Machine-learning estimates, not calculations

formula & space group & case & theory & remark & result \\
\hline
SiGe, ordered as zinc blende (the real alloy is random) & - & substitutional B on the Ge site as a nearest neighbour of one H atom in place of a host Si atom & estimated HSE06 & shallow levels aren't counted & thermodynamic charge transition level (-2/-3) from the valence band 0.79 eV \\
bixbyite In2O3 & Ia-3 & first-neighbour pair formed by the Ca_In substitutional defect and P occupying one O site & ML-predicted HSE06 & shallow levels aren't counted & energy of the +2/0 transition above the valence band top 2.27 eV \\